Approximate values from a learned model

At the ML-r²SCAN with HSE06's shift level, amorphous 87.1GeO₂-7.5Nb₂O₅-5.4TiO₂ (mol%) (remark: a learned potential made the glass; this method failed a lab check) shows a predicted Tauc gap energy E_T of 4.93 eV.

According to ML-r²SCAN with HSE06's shift, amorphous Si₂₁Ge₂Se₇₇ (remark: a learned potential made the glass; this method failed a lab check) has a predicted Tauc gap energy E_T of 1.88 eV.

At the ML-r²SCAN with HSE06's shift level, amorphous 95.8SiO₂-4.2Ta₂O₅ (mol%) (remark: a learned potential made the glass; this method failed a lab check) shows a predicted Tauc gap energy E_T of 6.15 eV.

At the ML-r²SCAN with HSE06's shift level, amorphous Hf₀.₅₆Al₀.₃₄Zr₀.₁O₁.₂₈₆N₀.₃₆₃ (remark: a learned potential made the glass; this method failed a lab check) shows a predicted Tauc gap energy E_T of 4.00 eV.

At the ML-r²SCAN with HSE06's shift level, amorphous Zr₀.₄₄Ba₀.₂₉Hf₀.₂₇O₀.₇₅₁N₀.₆₄ (remark: a learned potential made the glass; this method failed a lab check) shows a predicted Tauc gap energy E_T of 3.12 eV.

At the ML-r²SCAN with HSE06's shift level, amorphous Hf51La40Si9 oxynitride with 47% N (remark: a learned potential made the glass; this method failed a lab check) shows a predicted Tauc gap energy E_T of 3.32 eV.

According to ML-r²SCAN with HSE06's shift, amorphous La51Si46Al3 oxynitride with 19% N (remark: a learned potential made the glass; this method failed a lab check) has a predicted Tauc gap energy E_T of 4.61 eV.

At the ML-r²SCAN with HSE06's shift level, amorphous 44.9Ta₂O₅-33.3BaO-21.7GeO₂ (mol%) (remark: a learned potential made the glass; this method failed a lab check) shows a predicted Tauc gap energy E_T of 4.91 eV.

According to ML-r²SCAN with HSE06's shift, amorphous In12Ge88 (remark: a learned potential made the glass; this method failed a lab check) has a predicted Tauc gap energy E_T of 0.32 eV.

At the ML-r²SCAN with HSE06's shift level, amorphous 61.5Nb₂O₅-29.1SiO₂-9.4La₂O₃ (mol%) (remark: a learned potential made the glass; this method failed a lab check) shows a predicted Tauc gap energy E_T of 4.31 eV.

According to ML-r²SCAN with HSE06's shift, amorphous As₃₄Sb₂₉Te₃₇ (remark: a learned potential made the glass; this method failed a lab check) has a predicted Tauc gap energy E_T of 0.53 eV.

At the ML-r²SCAN with HSE06's shift level, amorphous 24.2Nb₂O₅-38.5HfO₂-37.3ZrO₂ (mol%) (remark: a learned potential made the glass; this method failed a lab check) shows a predicted Tauc gap energy E_T of 4.35 eV.